# Estimates from a network trained on simulations for materials that may not exist

Rb$_2$GeO$_2$S in #15; ML-r2SCAN meta-GGA; Fröhlich α (electrons) 3.10
Ag$_2$HgSnS$_4$ in #2; ML-r2SCAN+rVV10 and r2SCAN; Fröhlich α (electrons) 0.41
MgGaSiH in #156; ML-r2SCAN meta-GGA; Fröhlich α (electrons) 0.329
Lu$_3$ZnSn$_2$O$_8$ in #87; ML-r2SCAN meta-GGA; Fröhlich α (electrons) 2.35
AlGaTeO$_6$ in #163; ML-r2SCAN meta-GGA; Fröhlich α (electrons) 1.32
BiInWO$_6$ in #163; ML-r2SCAN meta-GGA; Fröhlich α (electrons) 2.25
Au$_2$(S$_2$O$_5$)(SO$_3$)$_2$ in #160; ML-r2SCAN meta-GGA; Fröhlich α (electrons) 2.63
Sr2V2O7 in C2/m; ML-r2SCAN meta-GGA; Fröhlich α (electrons) 6.9